Compound	Method	Remark	Young's modulus [GPa]
a-Te-Sb-As-Ge (32 at.% Sb, 13 at.% As and 8 at.% Ge, balance Te)	ML-r2SCAN+rVV10	a learned potential made the glass	22.9
amorphous Te-doped SiO2 (19 cation % Te)	ML-r2SCAN+rVV10	a learned potential made the glass	59
a-Ti-Sr-Nb-Zr-O (cation ratio Ti:Sr:Nb:Zr = 81:8:7:4)	ML-r2SCAN+rVV10	a learned potential made the glass	113
amorphous Nb48Sb33Ti19 oxide	ML-r2SCAN+rVV10	a learned potential made the glass	79
amorphous Si61Nb39	ML-r2SCAN+rVV10	a learned potential made the glass	167
amorphous Nb75Ir16Mn9 oxide	ML-r2SCAN+rVV10	a learned potential made the glass	67
a-Se-Sb-In (32 at.% Sb and 14 at.% In, balance Se)	ML-r2SCAN+rVV10	a learned potential made the glass	25.1
a-Se-Sb-S (43 at.% Sb and 9 at.% S, balance Se)	ML-r2SCAN+rVV10	a learned potential made the glass	19.5